Estimates, from a fitted model

Each compound, then its ML-estimated Debye temperature [K]
Ag1 Si1 | 310
As3 Cs2 | 140
Na2.76Cu0.24AuS2 | 210
SiNi2C | 510
Rh1 Si1 Ti1 | 420
NbRhS | 340
H4 In1 N2 Se1 | 250
YCo4.8Fe0.2 | 360
Be13 Sc1 (Fm-3c) | 1100
Mg0.97O0.03Pd1.25Sb | 270
AlSi2 | 510
Ge5 Nb2 | 460
Tm4Na3GaCu | 180
B1 Gd2 Ni14 | 380
rubidium tin trichloride | 160
Cu1 Pt1 Si3 | 360
B3 Lu1 | 600
Ba1 Ge1 Sn1 | 220
Sn5 Y3 | 250
PrP2Pt2 | 270
YbMg9Sc3Al2Pd4 | 310
GdFe3.76P12Ru0.24 | 640
C2 Ir3 Zr1 | 320
BaAg0.98O0.02Bi | 170
TaSi1.95Ga0.05 | 550
HfMnNb | 290
Lu2 O10 Si3 Sr1 | 460
Fe2 K1 O4 | 360
TiMg2B2 | 690
Fe2 Gd1 In1 | 260
Cu4 Hf2 Nd1 Si4 | 400
Au0.33Fe0.67 | 270